Estimates for ideal, clean interfaces

Within ML-estimated r2SCAN+rVV10, a tetragonal Cu2ZnGeS4(001)/cubic GaP(110) stack is found to have a work of separation per unit area of 0.6 J/m². Within ML-estimated r2SCAN+rVV10, an orthorhombic Mo2C(010)/bcc Mo(110) stack is found to have a work of separation per unit area of 5.2 J/m². a cubic TiIr3(111)/orthorhombic CrB(021) stack was studied in ML-estimated r2SCAN+rVV10, where its work of separation per unit area equals 5.7 J/m². a tetragonal NbTe4(110)/cubic SrTiO3(110) stack was studied in ML-estimated r2SCAN+rVV10 (remark: this method failed a lab check: work of separation), where its work of separation per unit area equals 0.3 J/m². Within ML-estimated r2SCAN+rVV10, a half-Heusler YPtSb(110)/antifluorite Be2C(111) stack is found to have a work of separation per unit area of 1 J/m². Within ML-estimated r2SCAN+rVV10, a cubic Li2S(111)/hexagonal CdS(0001)B stack is found to have a work of separation per unit area of 0.9 J/m². a hexagonal Re(10-11)/tetragonal Th2N2Te(103) stack was studied in ML-estimated r2SCAN+rVV10 (remark: this method failed a lab check: work of separation), where its work of separation per unit area equals 2.3 J/m². Within ML-estimated r2SCAN+rVV10, a rhombohedral PdCoO2(01-15)/monoclinic CoGe(110) stack is found to have a work of separation per unit area of 2.9 J/m².